Estimated by a model fitted to DFT

* AgInO2(01-12) (R-3m) deposited on SnO2(100) (P4_2/mnm): ML-estimated r2SCAN+rVV10 separation work 1.22 J m⁻²